Compound	Space group	Case	Functional	Remark	Result
crystalline hafnium nitride/a-HfO2, interfacial oxygen 7 nm⁻²	-	-	ML-r2SCAN	a learned potential made the glass	W_sep (unrelaxed) 5.42 J/m2
Nowotny–Juza lithium zinc nitride (110)/monoclinic HZO(10-2) [ferroelectric hafnia (210)]	-	-	ML-r2SCAN+rVV10	this method failed a lab check	work of separation (WoS) 2.03 J/m2
CaMg5Ag6	Fm-3m	(110) surface	ML-RPBE	-	Ead of N using RPBE 0.34 eV
silver tantalate/K0.5Na0.5SbO3 interface, pseudomorphic on SrTiO3(001)	-	-	an ML model of a dielectric-dependent hybrid with spin–orbit coupling	this method failed a lab check	conduction-band edge of K0.5Na0.5SbO3 above that of AgTaO3 -2.00 eV
tetragonal RaV	I4_1/a, tetragonal	V/Ra site exchange, charge: 0	ML-r2SCAN	-	formation energy of a pair of neighbouring anti-site defects 2.84 eV
Pm-3m MgPd(111) on F-43m GaAs(110)	-	-	ML-r2SCAN+rVV10	this method failed a lab check	work of separation (WoS) 1.68 J/m2
CdMn2I6	C2221	-	ML-r2SCAN+U+rVV10	-	electron effective mass 0.96 m₀
Fe0.42Cu0.31B0.14Zr0.13 glass	-	-	ML-r2SCAN	a learned potential made the glass; the modulus is about 15% above a fully relaxed glass's	Young modulus 121 GPa
orthorhombic BrF5 (bromine pentafluoride)	Cmc2_1, orthorhombic	(110) surface	ML-r2SCAN	-	ionisation energy 9.56 eV
cubic K2LiLuCl6	Fm-3m, cubic	-	ML-r2SCAN+rVV10	-	electron effective mass 1.38 m₀
monoclinic LuHo2MoO6	C2/m, monoclinic	-	ML-r2SCAN	-	ΔHf -3.37 eV per atom
monoclinic Ge2MoO7	C2, monoclinic	-	ML-r2SCAN	-	electron effective mass 2.69 m₀
P63mc Ru7B3(0001) on I-42d ZnCN2(110)	-	-	ML-r2SCAN+rVV10 with HSE06 band edges	this method failed a lab check	n-type barrier height 2.66 eV
orthorhombic CoCr2SeTe3	P2_12_12_1, orthorhombic	-	ML-r2SCAN	without LO-TO splitting	highest phonon wavenumber at q = 0 (without LO–TO splitting) 259 1/cm
largely disordered IrNi on amorphous HfO2	-	-	ML-r2SCAN	a learned potential made the glass; this method failed a lab check	effective workfunction Φ_eff 4.78 eV
Ag2SnTe2Se	Cmc21	V on Sn's site	ML-r2SCAN+rVV10 with HSE06 band edges	further charges may be stable	(0/−) acceptor level above the valence band 0.40 eV